Estimated by a model fitted to DFT

estimated HSE06 predicts that Si at a site normally held by Ge next to substitutional Mg on the Ge site in diamond-cubic Ge in Fd-3m has a binding energy (positive if they attract) (between neutral defects) of -0.03 eV. estimated HSE06 gives a complex of substitutional Sc on the Si sublattice and an extra, interstitial H atom in c-Si an association energy for Sc_Si(-1) + H_i(+1) → Sc_Si–H_i(0) of 1.26 eV.